Surrogate-model predictions

Within ML-r2SCAN, Te_Ge with a neighbouring V_Ge in the -1 charge state in Ge [Fd-3m] (diamond-cubic) is found to have a hopping barrier for long-range diffusion of 1.11 eV.
Within ML-r2SCAN, the +2 state of interstitially diffusing Cr in zinc-blende CdTe is found to have a hopping barrier for long-range diffusion of 0.66 eV.
Within ML-predicted HSE06, C on O's site next to Si on Ge's site in rutile GeO2 (remark: shallow levels aren't counted) is found to have a transition level above valence band (+6/+4) of 0.73 eV.
The Zn_Si-Li_i complex in α-quartz SiO2 was studied in estimated HSE06 (remark: shallow levels aren't counted), where its thermodynamic charge transition level (+1/0) from the valence band equals 0.68 eV.
A complex of iron at an aluminum site and an iron atom occupying an aluminum site in α-Al2O3 was studied in estimated HSE06 (remark: shallow levels aren't counted), where its 0/-1 level below the conduction band minimum equals 3.95 eV.
The Li_Hf-O_Hf pair in polar orthorhombic HfO2 was studied in estimated HSE06, where its binding energy (attraction positive) for Li_Hf(-3) + O_Hf(-4) → Li_Hf–O_Hf(-7) equals -0.86 eV.
The Nb_Ga-V_Ga complex in ZB GaAs was studied in ML-predicted HSE06, where its binding energy for Nb_Ga(+1) + v_Ga(-3) → Nb_Ga–v_Ga(-2) equals 1.1 eV.
Within surrogate HSE06, mobile interstitial As in the +1 charge state in GaN [P63mc] (wurtzite) is found to have a rate-limiting migration barrier of 1.14 eV.
A nearest-neighbor pair of rhenium at an aluminum site and barium on the aluminum site in zinc-blende AlAs [F-43m] was studied in ML-predicted HSE06, where its complex binding energy, Ba_Al(0) + Re_Al(+1) → Ba_Al–Re_Al(+1) equals 0.7 eV.
Within ML-estimated HSE06, a single Lu atom replacing Ga in the first coordination shell of W occupying one Zn site in crystalline InGaZnO4, with Ga and Zn ordered in rows is found to have a binding energy (positive if they attract) (Fermi level at mid-gap) of 0.05 eV.
The In_Si-V_Hf pair in HfSiO4 [I41/amd] was studied in estimated HSE06, where its stabilization energy of the pair in In_Si(0) + v_Hf(+1) → In_Si–v_Hf(+1) equals 1.96 eV.
The nearest-neighbour configuration of Ga on the O sublattice and an interstitial O atom in baddeleyite (ZrO2) was studied in estimated HSE06 (remark: shallow levels aren't counted), where its +5/+3 thermodynamic level (from VBM) equals 1.07 eV.
Within ML-estimated HSE06, the Sb_W substitutional defect directly beside Si on the S sublattice in 2H-WS2 [P63/mmc] is found to have a binding energy of the complex formed via Sb_W(-1) + Si_S(-1) → Sb_W–Si_S(-2) of -0.43 eV.
Within ML-HSE06, the C_B-Li_i pair in cubic BN is found to have an energy released by the reaction C_B(-1) + Li_i(+1) → C_B–Li_i(0) of 2.52 eV.
Within ML-r2SCAN, interstitially diffusing Pd in the 0 charge state in anatase TiO2 is found to have a migration barrier of 0.94 eV.
Mobile interstitial Zn [+1] in SiGe (ordered zinc-blende) was studied in estimated r2SCAN, where its diffusion barrier equals 0.48 eV.